Estimates, from a fitted model

# ML-estimated energy gap [eV]; ML-estimated ΔH_f [eV/atom]; ML-estimated volume per atom [Å³ per atom]
Ba4Ti3S9F2 | 1.2 -2.28 23.0
BiOBr0.13I0.87 | 1.7 -1.00 24.1
ZnSn0.92Ge0.08As2 | 0.70 -0.24 24.9
Rh0.67Sb0.2Se1.8 | 0.62 -0.48 19.70
Ba4Bi3S8Br | 1.5 -1.45 28.9
hexagonal Sr0.05Zn0.95O (No. 186) | 3.2 -1.85 12.36
Ba0.25Sr0.75B6H8O14 | 6.8 -2.09 9.27
K3LiTa2O12 | 4.4 -1.82 14.39